Machine-learning estimates for materials that may not exist (not calculations):

Formula, Method, Remark, n-type SBH [eV]
hexagonal Nd(0001)/cubic ZnGa2O4(110) stack, ML-r2SCAN+rVV10 with HSE06 band edges, this method failed a lab check; 4f levels left out, 0.27
cubic TaC(100)/InSe(0001) [P6_3/mmc] stack, ML-r2SCAN+rVV10 with HSE06 band edges, this method failed a lab check, -0.39
P-3m1 NiTe2(0001) on Pm-3m BaSnO3(100), ML-r2SCAN+rVV10 with HSE06 band edges, this method failed a lab check, 0.67
"tetragonal TiGa3(001)/Ruddlesden-Popper Ca3Ti2O7(100) stack, lattice match 2", ML-r2SCAN+rVV10 with HSE06 band edges, this method failed a lab check, 0.24
orthorhombic LaRh(111)/chalcopyrite CaGeN2(101) stack, ML-r2SCAN+rVV10 with HSE06 band edges, this method failed a lab check, 1.88
cubic YB12(100)/hexagonal AlN(11-20) stack, ML-r2SCAN+rVV10 with HSE06 band edges, this method failed a lab check, 2.55
hexagonal Tb(10-10)/tetragonal NiSi3P4(102) stack, ML-r2SCAN+rVV10 with HSE06 band edges, this method failed a lab check; 4f levels left out, 0.38
Fm-3m VN(100) on Pm-3m RbCaF3(100), ML-r2SCAN+rVV10 with HSE06 band edges, this method failed a lab check, 2.24
orthorhombic Nb5B6(010)/tetragonal MgH2(101) stack, ML-r2SCAN+rVV10 with HSE06 band edges, this method failed a lab check, 1.39
δ-NbN(100)/2H-AgAlO2(10-10) stack, ML-r2SCAN+rVV10 with HSE06 band edges, this method failed a lab check, 0.58
orthorhombic AuSn4(110)/cubic Th3P4(100) stack, ML-r2SCAN+rVV10 with HSE06 band edges, this method failed a lab check, -0.16
"R3m NiS(02-21) on I-42d CdSnP2(110), fit 2", ML-r2SCAN+rVV10 with HSE06 band edges, this method failed a lab check, 0.46